Surrogate-model predictions

ML-HSE gives a zirconium monovacancy complexed with gallium incorporated on the zirconium sublattice in monoclinic ZrO₂ (remark: shallow levels aren't counted) a transition level above valence band (-1/-3) of 2.08 eV.
surrogate HSE predicts that strontium incorporated on the gallium sublattice complexed with beryllium incorporated on the indium sublattice in InGaZnO₄ (P2/m, no. 10) (ordered alloy structure) (remark: shallow levels aren't counted) has a transition level below conduction band (+2/+1) of 2.84 eV.
ML-predicted r²SCAN predicts that Si migration by the interstitial mechanism in LiTaO3 (R3c) (rhombohedral, charge +2) has a migration barrier of 1.58 eV.
ML-HSE predicts that a gallium monovacancy complexed with chlorine incorporated on the nitrogen sublattice in GaN has a binding energy (positive if they attract) (between neutral defects) of 6.89 eV.